Estimates for ideal, clean interfaces

With ML-predicted r2SCAN+rVV10, we obtain for Im-3m K(100) on C2221 Y3TaO7(010) (remark: this method failed a lab check: work of separation) a work of separation of 0.86 J/m2. With ML-predicted r2SCAN+rVV10, we obtain for Co2Si(001)/FeAl6(001) a work of separation of 3.77 J/m2. With ML-predicted r2SCAN+rVV10, we obtain for hexagonal YSi2(11-20)/VIr3(110) a work of separation of 4.03 J/m2. Calculations on FeNi3(110)/BaO2(001) with ML-predicted r2SCAN+rVV10 (remark: this method failed a lab check: work of separation) yield a work of separation of 3.22 J/m2. With ML-predicted r2SCAN+rVV10, we obtain for Pnnm NiSb2(010) on P-3m1 Ag2BaS2(0001) (remark: this method failed a lab check: work of separation) a work of separation of 0.74 J/m2. Calculations on Pmc21 AlGaN2(110) [wurtzite (10-10)] on Pnma Sr2Ge(100) with ML-predicted r2SCAN+rVV10 yield a work of separation of 1.52 J/m2. With ML-predicted r2SCAN+rVV10, we obtain for ZrMo2(100)/Gd3NbO7(010) (remark: this method failed a lab check: work of separation) a work of separation of 2.03 J/m2. Calculations on NbGa3(001)/Cu3Al(021) with ML-predicted r2SCAN+rVV10 yield a work of separation of 2.86 J/m2.